Estimates for ideal, clean interfaces

film of Ca(110) on NaCl(110) | ML-r²SCAN+rVV10 (remark: this method failed a lab check: work of separation) | work of separation 0.7 J m-2
film of Ho(101̄0) on NbAs(101) | ML-r²SCAN+rVV10 | work of separation 3.6 J m-2